Surrogate-model predictions

Crystal & Space group & Case & Theory & Result \\
\hline
beta-Ga₂O₃ & - & nearest-neighbor Cuᵢ–Al_Ga pair & surrogate hybrid DFT (HSE06) & binding energy of the complex (energy cost of separating the pair) for Al_Ga× + Cuᵢ•• ⇌ (Al_Ga–Cuᵢ)•• 0.02 eV \\
4H-SiC & - & nearest-neighbor Liᵢ–V_C pair & ML-hybrid DFT (HSE06) & binding energy of the complex (energy cost of separating the pair) for V_C• + Liᵢ• ⇌ (V_C–Liᵢ)•• 0.8 eV \\
baddeleyite (ZrO₂) & - & nearest-neighbor Ta_Zr–Nb_Zr pair & ML-estimated hybrid DFT (HSE06) & binding energy of the complex (energy cost of separating the pair) for Fermi level in the middle of the gap -0.1 eV \\
m-HfO₂ & - & nearest-neighbor Re_Hf–Na_Hf pair & ML-hybrid DFT (HSE06) & binding energy of the complex (energy cost of separating the pair) for Na_Hf′′′ + Re_Hf′ ⇌ (Na_Hf–Re_Hf)′′′′ -0.48 eV \\
h-BN & P63/mmc & Si on B's site next to interstitial vanadium (V, which isn't a vacancy) & estimated hybrid DFT (HSE06) & binding energy of the complex (energy cost of separating the pair) for Si_B′ + vanadiumᵢ× ⇌ (Si_B–vanadiumᵢ)′ 1.68 eV \\
α-Al₂O₃ & R3̄c & nearest-neighbor Na_Al–N_O pair & ML-predicted hybrid DFT (HSE06) & binding energy of the complex (energy cost of separating the pair) for neutral defects 2.51 eV \\
diamond cubic Si & Fd3̄m & nearest-neighbor Coᵢ–Sb_Si pair & ML-estimated hybrid DFT (HSE06) & binding energy of the complex (energy cost of separating the pair) for Sb_Si• + Coᵢ× ⇌ (Sb_Si–Coᵢ)• -0.11 eV \\
diamond-cubic Ge & - & nearest-neighbor Zn_Ge–Sn_Ge pair & ML-predicted hybrid DFT (HSE06) & binding energy of the complex (energy cost of separating the pair) for Sn_Ge× + Zn_Ge′′ + h⁺ ⇌ (Sn_Ge–Zn_Ge)′ 0.1 eV \\